Crystal & Space group & Case & Method & Remark & Formation energy with the Fermi level at midgap [eV] \\
\hline
BeHg2Te2Se & Cmc21 & Te monovacancy (V_Te), in the growth regime where the defect forms most readily & ML-r2SCAN+rVV10 with HSE06 band edges & further charges may be stable & 1.14 \\